Surrogate-model predictions (not first-principles results).

1. Y2Cu7Zn3 [P2/m], Cu migration by the vacancy mechanism, path: the easiest: ML-r2SCAN on a learned potential's paths migration barrier 0.68 eV
2. O4Sr2Zr [Pbam], strontium vacancy migration, ion charge: 2, path: the easiest: ML-HSE06 on a learned potential's paths migration barrier 0.68 eV
3. AlSbO4 [C2/m], O migration by the vacancy mechanism, charge: -2, path: the easiest: ML-r2SCAN on a learned potential's paths migration barrier 1.17 eV
4. AlPd2W4 [Fd-3m], aluminum vacancy migration, path: the easiest: ML-r2SCAN on a learned potential's paths migration barrier 1.79 eV
5. Ag2Cu(NO3)4 [P21/c], Ag migration by the interstitial mechanism, charge: 1, path: the easiest: ML-HSE06 on a learned potential's paths migration barrier 0.43 eV
6. K6OSe2 [P-3m1], selenium vacancy migration, ion charge: 2, path: the easiest: ML-r2SCAN on a learned potential's paths migration barrier 1.35 eV
7. O7Si2Tl2 [P4_12_12], thallium vacancy migration, ion charge: 3, path: the easiest: ML-r2SCAN on a learned potential's paths migration barrier 1.42 eV
8. Mg2O4Zr [Pnma], magnesium vacancy migration, ion charge: 2, path: the easiest: ML-r2SCAN on a learned potential's paths migration barrier 0.88 eV
9. Mo2Na2V3 [R-3m], molybdenum vacancy migration, path: the easiest: ML-r2SCAN on a learned potential's paths migration barrier 1.45 eV
10. La4Ni5 [Pbam], La_i diffusion, path: the easiest: ML-r2SCAN on a learned potential's paths migration barrier 0.45 eV
11. Ca3HfO9Zn4 [P-1], oxygen vacancy migration, ion charge: -2, path: the easiest: ML-HSE06 on a learned potential's paths migration barrier 0.88 eV
12. AsKLi2Se4 [I-42m], Se_i diffusion, path: the easiest: ML-HSE06 on a learned potential's paths migration barrier 0.51 eV
13. Zr7NbN8 [Fm-3m], N migration by the vacancy mechanism, path: the easiest: ML-r2SCAN on a learned potential's paths migration barrier 2.94 eV
14. CoMo6NiS8 [Pca2_1], sulfur vacancy migration, path: the easiest: ML-r2SCAN on a learned potential's paths migration barrier 1.52 eV
15. Au6CaSnSrZn [P1], gold vacancy migration, path: the easiest: ML-r2SCAN on a learned potential's paths migration barrier 0.50 eV
16. AlInO5Sr2 [P6_3/mmc], oxygen vacancy migration, ion charge: -2, path: the easiest: ML-r2SCAN on a learned potential's paths migration barrier 0.62 eV
17. CsLiSO4 (cesium lithium sulfate) [Pnma], cesium vacancy migration, ion charge: 2, path: the easiest: ML-r2SCAN on a learned potential's paths migration barrier 0.54 eV
18. Ge16Rh7Ru4ScZn14 [C2/m], rhodium vacancy migration, path: the easiest: ML-r2SCAN on a learned potential's paths migration barrier 2.28 eV
19. AlV [Cmcm], aluminum vacancy migration, path: the easiest: ML-r2SCAN on a learned potential's paths migration barrier 0.59 eV
20. As4Ga2SnZn [I-42m], zinc vacancy migration, ion charge: 2, path: the easiest: ML-HSE06 on a learned potential's paths migration barrier 2.17 eV
21. Rh3S4 [P6_3/m], S_i diffusion, path: the easiest: ML-r2SCAN on a learned potential's paths migration barrier 0.56 eV
22. Pu2AsTe [P4/mmm], Pu migration by the vacancy mechanism, path: the easiest: ML-r2SCAN+rVV10 on a learned potential's paths migration barrier 1.65 eV
23. CDy3In [Pm-3m], indium vacancy migration, path: the easiest: ML-r2SCAN on a learned potential's paths migration barrier 3.15 eV
24. Pt [Fm-3m], Pt migration by the interstitial mechanism, path: the easiest: ML-r2SCAN on a learned potential's paths migration barrier 0.68 eV